Values estimated by a neural network for materials that may not exist (not calculations).

Compound  Space group  Case  Theory  Remark  Result
NaTaO3 (001) with an Ag (001) overlayer  -  -  ML-r²SCAN+rVV10  this method failed a lab check  interfacial cleavage energy 0.63 J m⁻²
Bi3O2P3  No. 139  V_O migration, ion charge: -2, path: the easiest  ML-r²SCAN+rVV10 on a learned potential's paths  -  Em 0.81 eV
BiNi2BV2O10  No. 11  interchange of one Bi atom and one Ni atom, charge: 0  ML-r²SCAN+U  -  energy required to interchange two atoms on nearby lattice sites 2.02 eV
amorphous Se64Al36 oxide  -  -  ML-r²SCAN  a learned potential made the glass  per-atom formation energy -2.04 eV per atom
Mo3Au on amorphous Al2O3  -  -  ML-r²SCAN  a learned potential made the glass  ideal work of separation with unrelaxed surfaces 1.35 J m⁻²
V4Ag2O11  No. 2  -  ML-r²SCAN+U+rVV10  -  elastic shear modulus 29.6 GPa
AlCsS3  No. 14  (001) facet  ML-r²SCAN  -  surface energy σ 0.11 J m⁻²
Si0.3125Ge0.6875/In0.4375Ga0.5625P on GaAs(001)  -  -  ML-HSE06 + spin-orbit coupling  this method failed a lab check  conduction band offset of In0.4375Ga0.5625P with respect to Si0.3125Ge0.6875 0.27 eV